A machine-learned model estimated all of the following values to approximate the stated functional; they are not calculations or measurements. Some random noise has been added.

For the Zr–Sb complex (Zr_Ga–Sb_P) in GaP, ML-predicted HSE gives the binding energy Eb (neutral defects, energy released on pairing) as about -0.2 eV.
The ML-predicted HSE result for the complex binding energy (neutral defects, isolated defects minus complex) of Co on Ge's site next to Sr on Ge's site in alpha-quartz GeO2 (P3121) is 2.1 eV.
Applied to the nearest-neighbour pair of an extra lithium atom on the monolayer and the Y_Mo substitutional defect in single-layer MoS2, ML-predicted HSE gives the association energy (energy released on pairing, with all species neutral) as 2.0 eV.
For the S(O)-B(i) complex in tetragonal GeO2, ML-predicted HSE gives the binding energy (positive if they attract) (between neutral defects) as about -0.3 eV.
Based on ML-predicted HSE, the binding energy (positive if they attract) (between neutral defects) for the Ga_Si-Ge_Si complex in β-silicon nitride (P63/m) is estimated at 0.8 eV.
Checked the ML-predicted HSE binding energy (positive if they attract) (between neutral defects) for C<sub>O</sub>–N<sub>O</sub> in alpha-aluminium oxide and got 0.2 eV.
The table lists the ML-predicted HSE complex binding energy (energy cost of separating the pair) for neutral pair from neutral constituents for a gold–sulfur defect pair (Au_i–S_i) in cubic boron arsenide (F-43m) as 1.20 eV.
[ML-predicted HSE] The binding energy of the complex (> 0 is attractive) for neutral pair from neutral constituents for a S_{O}-P_{O} pair in cubic scandium sesquioxide (Ia-3, cubic) is 0.8 eV.
For reference, the ML-predicted HSE pair binding energy (neutral defects, positive means attraction) for the complex formed by S substituting for O and interstitial vanadium in alpha-aluminum oxide is 0.0 eV.
[ML-predicted HSE] The association energy (neutral pair from neutral constituents, positive = bound) for the hafnium–hydrogen complex (Hfᵢ–H_O) in rutile GeO₂ is 1.3 eV.
The entry for a vacancy of Si next to La on Si's site in 3C-SiC (F-43m) records the ML-predicted HSE binding energy (positive if they attract) (between neutral defects) as 3.04 eV.
